Approximate values: calculated results with some random noise added.

Checked the approximate hybrid DFT (HSE06) binding energy Eb (energy cost of separating the pair) for neutral pair from neutral constituents for the complex formed by a F-for-C substitution and a C-on-Si antisite in 4H-SiC and got about 2.15 eV.
With exchange and correlation described by approximate hybrid DFT (HSE06), the binding energy Eb (energy cost of separating the pair) for neutral pair from neutral constituents for the complex formed by a vacancy on the O sublattice and a Hf-for-Si substitution in low quartz (SiO₂) is -0.17 eV.
The approximate hybrid DFT (HSE06) result for the binding energy Eb (energy cost of separating the pair) for neutral pair from neutral constituents of F on C's site next to N on C's site in 4H-SiC (P63mc) is about 1.8 eV.
When the complex formed by a Zr-for-In substitution and a Si-for-In substitution in bixbyite In₂O₃ is treated with approximate hybrid DFT (HSE06), the binding energy Eb (energy cost of separating the pair) for neutral pair from neutral constituents is 0.12 eV.
The entry for the complex formed by a Fe-for-Ga substitution and a Be-for-Ga substitution in GaN records the approximate hybrid DFT (HSE06) binding energy Eb (energy cost of separating the pair) for neutral pair from neutral constituents as -0.2 eV.
What does approximate hybrid DFT (HSE06) give for the binding energy Eb (energy cost of separating the pair) for neutral pair from neutral constituents of Te on P's site next to a vacancy of P in zinc-blende GaP (F-43m) (remark: Te_P–v_P can rearrange into a lower defect; v_P can rearrange into a lower defect)? 2.10 eV.
Density functional theory with approximate hybrid DFT (HSE06) puts the binding energy Eb (energy cost of separating the pair) for neutral pair from neutral constituents for Te on As's site next to a vacancy of Al in zinc-blende AlAs (F-43m) (remark: v_Al can rearrange into a lower defect) at 2.1 eV.
Result for the complex formed by an O interstitial and a Si-for-Y substitution in cubic Y₂O₃ (remark: the host may rearrange around Si_Y–O_i(0)), approximate hybrid DFT (HSE06) level, binding energy Eb (energy cost of separating the pair) for neutral pair from neutral constituents: about 3.38 eV.
Note that the approximate hybrid DFT (HSE06) binding energy Eb (energy cost of separating the pair) for neutral pair from neutral constituents for the complex formed by a vacancy on the Zr sublattice and a Ta-for-Hf substitution in monoclinic ZrHfO₄ (No. 7, ordered arrangement of the alloy atoms) (remark: the host may rearrange around Ta_Hf–v_Zr(0); Ta_Hf–v_Zr can rearrange into a lower defect; v_Zr(0) can rearrange into a lower defect; the host may rearrange around v_Zr(0); v_Zr can rearrange into a lower defect) is 3.53 eV.
Property: binding energy Eb (energy cost of separating the pair) for neutral pair from neutral constituents; system: the complex formed by a Ta-for-Zr substitution and a La-for-Zr substitution in monoclinic ZrO₂; approximate hybrid DFT (HSE06) value: 4.2 eV.
Our approximate hybrid DFT (HSE06) estimate of the binding energy Eb (energy cost of separating the pair) for neutral pair from neutral constituents for the complex formed by a vacancy on the C sublattice and an Al-for-Si substitution in 3C-SiC (No. 216) (remark: Al_Si(0) may not be converged) is about 3.07 eV.
